# Output of a DFT surrogate for possibly hypothetical materials (not simulated directly)

Within ML-r²SCAN, the (111) surface of MnPd3Al2 (space group P4/mmm) is found to have a work function of 4.43 eV.
Within ML-r²SCAN, ordered CoGa₀.₅Al₀.₅S₂ (space group I-4) is found to have an electronic permittivity of 7.44.
Within ML-HSE, the (010) surface of PdScF5 (space group P-1) (from the bulk band edges) is found to have an ionization potential of 8.63 eV.
Ca₂K₃Se₆U (space group C2/m) was studied in ML-r2SCAN+rVV10, where its electron effective mass equals 7.3 m_e.
Within ML-r²SCAN, a (010)-oriented surface of O₁₂Sn₅W₄ (space group C2/m) is found to have a surface energy of 0.38 J/m2.
Within ML-r²SCAN, Cu₄P₂S₉ (space group P-1) is found to have a bulk modulus of 33.6 GPa.
Within ML-r2SCAN with HSE06 band edges, Ge on Sb's site in CaNbSbO6 (space group P-31c) (remark: further charges may be stable) is found to have a transition level above valence band (0/-1) of 1.47 eV.
Within ML-r²SCAN, Ba₂Ca₂S₁₀Si₂Sn (space group P2₁/m) is found to have an electron effective mass of 0.81 m_e.
Within ML-r2SCAN+rVV10, GaTeSeS glass (atomic ratio Ga:Te:Se:S = 19:13:28:40) (remark: a learned potential made the glass) is found to have a formation energy of -0.25 eV/atom.
the GaN(10-10)/Lu₃Si₅ interface was studied in ML-r2SCAN with HSE06 band edges (remark: this method failed a lab check), where its electron barrier equals 0.63 eV.
Within ML-r²SCAN, a (012)-oriented surface of Ag₃Ga₃La (space group P2₁/m) is found to have a surface energy of 0.92 J/m2.
Within ML-r2SCAN+rVV10, bilayer CrTaS4 (remark: this method failed a lab check) is found to have a work of separation of 0.322 J/m².
the interface between MnTa and ZrO₂, interfacial oxygen 7 nm⁻² was studied in ML-r²SCAN (remark: a learned potential made the glass; this method failed a lab check), where its effective work function equals 4.16 eV.
CCa₂I₂N₂ (space group C2/m) was studied in ML-r2SCAN+rVV10, where its estimated band gap equals 4.26 eV.
Within ML-r²SCAN, a neutral As vacancy in AlAsO4 (space group P-1) (As-rich) is found to have a formation energy of 9.51 eV.
β-Al1.5In0.25Ga0.25O3/β-Al0.5In0.5GaO3 on β-Ga2O3(001) was studied in an ML model of a dielectric-dependent hybrid + SOC (remark: this method failed a lab check), where its hole barrier from the first layer into the second equals -0.52 eV.
Within ML-r²SCAN, NNaO₂ (space group P2₁/c) (remark: without LO-TO splitting) is found to have a highest zone-center phonon of 1414 cm-1.
Within ML-r²SCAN, Hf5Tl2B8 (space group C2/m) is found to have a formation energy of -0.82 eV/atom.
Oᵢ diffusion in Mn₅O₈ (space group Pmn2₁) (ion charge: 2, path: the easiest) was studied in ML-r2SCAN on a learned potential's paths, where its migration barrier equals 0.79 eV.
Within ML-r²SCAN, a (11-22)-oriented surface of Ge₃Mo₃Nb₂ (space group P6₃/mcm) is found to have a work function of 4.29 eV.
Within ML-r2SCAN with HSE06 band edges, Ti_{V} in Ca₅P₄V (space group R-3m) (remark: further charges may be stable) is found to have a transition level above valence band (0/-1) of 1.28 eV.
1L-GaTe in contact with Cr(100) was studied in ML-r2SCAN+rVV10, where its unrelaxed work of separation equals 3.29 J/m².
A (010)-oriented surface of Cu₂S₅Sr₂Th (space group C2/m) was studied in ML-r²SCAN, where its surface energy equals 0.69 J/m2.
Within ML-r2SCAN+rVV10, the (010) surface of Sc3RhC (space group Cmcm) is found to have a surface energy of 1.33 J/m2.